Estimated by a model fitted to DFT

surrogate HSE06 predicts that substitutional Ti on the Zr site adjacent to one Fe atom in an interstitial position in monoclinic ZrO2 (P21/c) has an energy released by the reaction Ti_Zr(+1) + Fe_i(+3) → Ti_Zr–Fe_i(+4) of 0.24 eV.